Properties predicted by machine learning (not simulated directly):

| Formula | Theory | Remark | Effective work function [eV] |
|---|---|---|---|
| crystalline Ti3MnC4 on amorphous ZrO2 | ML-DFT (r2SCAN) | a learned potential made the glass; this method failed a lab check | 4.34 |
| Ba₃In gate electrode on a-HfO₂ | ML-DFT (r2SCAN) | a learned potential made the glass; this method failed a lab check | 3.22 |
| largely disordered Zr₃Pt gate electrode on a-HfSiO₄, with 2 O/nm² at the interface | ML-DFT (r2SCAN) | a learned potential made the glass; this method failed a lab check | 3.92 |
| Be3Ca on amorphous HfSiO4 | ML-DFT (r2SCAN) | a learned potential made the glass; this method failed a lab check | 3.64 |